Estimated by a model fitted to DFT

* MgO (space group Fm-3m), Ge replacing a Mg atom paired with a Cl interstitial: estimated HSE06 (remark: shallow levels aren't counted) E(-1/-3) − E_VBM 6.46 eV
* α-Al2O3, Te at a site normally held by O as a nearest neighbour of As at a site normally held by Al: surrogate HSE06 (remark: shallow levels aren't counted) transition level above valence band (+5/+4) 0.15 eV
* alpha-quartz SiO2 (space group P3221), substitutional Ga on the Si site and substitutional Sb on the Si site on neighbouring sites: surrogate HSE06 (remark: shallow levels aren't counted) E(0/-2) − E_VBM 5.7 eV
* bixbyite In2O3, single Mo atom replacing In as a nearest neighbour of interstitial H: estimated HSE06 (remark: shallow levels aren't counted) position of the +4/+3 level above the VBM 1.32 eV
* germanium, P_Ge-Te_Ge complex: ML-estimated HSE06 (remark: shallow levels aren't counted) transition level above valence band (+2/+1) 0.15 eV
* monoclinic ZrO2 (space group P21/c), Ba atom occupying a Zr site next to Ca substituting for Zr: estimated HSE06 (remark: shallow levels aren't counted) thermodynamic 0/-2 level above the valence band 1.53 eV
* bixbyite Y2O3, Sn on Y's site next to interstitial O: surrogate HSE06 (remark: shallow levels aren't counted) +2/+1 level relative to the VBM 0.58 eV
* β-Si3N4 (space group P63/m), H interstitial beside Zr in place of one Si atom: estimated HSE06 (remark: shallow levels aren't counted) energy of the -1/-2 transition above the valence band top 5.16 eV
* monoclinic HfO2, Al_Hf-Mo_Hf complex: ML-predicted HSE06 (remark: shallow levels aren't counted) thermodynamic charge transition level (+2/+1) from the valence band 0.39 eV
* wurtzite ZnO, Re on Zn's site next to Sc on Zn's site: ML-estimated HSE06 (remark: shallow levels aren't counted) +4/+3 charge-state transition energy above the VBM 0.66 eV
* bulk 2H-WSe2, extra F atom between lattice sites next to one In atom in place of a host W atom: ML-HSE06 (remark: shallow levels aren't counted) E(-1/-2) − E_VBM 0.62 eV
* diamond cubic Si (space group Fd-3m), interstitial Co next to interstitial Co: surrogate HSE06 (remark: shallow levels aren't counted) (+2/+1) level measured from the valence band maximum 0.64 eV
* 4H-SiC (space group P63mc), interstitial C next to interstitial Ni: ML-estimated HSE06 (remark: shallow levels aren't counted) transition level above valence band (0/-1) 2.55 eV
* rutile GeO2, Al_Ge-S_O complex: estimated HSE06 (remark: shallow levels aren't counted) +5/+3 level relative to the VBM 0.3 eV
* diamond, complex of Pd at a C site and a C vacancy: ML-estimated HSE06 (remark: shallow levels aren't counted) -1/-2 level, VBM-referenced 4.02 eV
* ZnTe (space group F-43m), W_Zn-V_Zn pair: ML-estimated HSE06 (remark: shallow levels aren't counted) 0/-1 level relative to the VBM 1.06 eV